Q: What does ML-r²SCAN give for YbPtY4 (space group Cmcm)?
A: The states at the Fermi level is 1.11 per eV per atom.

Q: What does ML-r²SCAN+rVV10 give for Hg7Cd24VTe32 (space group Cm)?
A: The size of the spin polarisation at Fermi level is 20.8 %.

Q: What does ML-r²SCAN+rVV10 shifted to the HSE06 gap give for monoclinic S4H12BN (space group No. 5)?
A: The efficiency of an ideal solar cell 0.5 μm thick by direct absorption is 0.0 %.

Task: estimate the ML-r²SCAN result for tetragonal Sr2Au3AgGa4 (space group No. 115).
Answer: interband ε2 (2 eV) 16.0

Task: estimate the ML-r²SCAN result for monoclinic Hf12Fe2IrPt3Rh6 (space group No. 8).
Answer: resistivity times mean free path 23.4 ×10⁻¹⁶ Ω m²

Task: estimate the ML-r²SCAN+U result for monoclinic CuZnF4 (space group No. 14) (temp. 300 K).
Answer: median speed (heat carriers) 2.46 km/s

Task: estimate the ML-r²SCAN result for GeF4 (space group P42/m).
Answer: estimated gap slope with log volume 0.27 eV

Task: estimate the ML-r²SCAN result for orthorhombic SrTiAl2In (space group No. 44).
Answer: interband ε2 (2 eV) 19.9

Q: What does ML-r²SCAN give for hexagonal ZrPdGa4 (space group No. 191)?
A: The interband ε2 (3 eV) is 18.2.

Task: estimate the ML-r²SCAN result for Ni3Cu4Pt2 (space group C2/m).
Answer: resistivity times mean free path 11.3 ×10⁻¹⁶ Ω m²

Task: estimate the ML-r²SCAN+rVV10 result for rhombohedral ordered KThTe1.5Se1.5Au (space group No. 166).
Answer: hole mass (in the ab plane) 0.40 m_e

Q: What does ML-r²SCAN give for hexagonal Ba3ZnTiTeO9 (space group No. 186)?
A: The isochoric specific heat at 298 K is 0.378 J/(g K).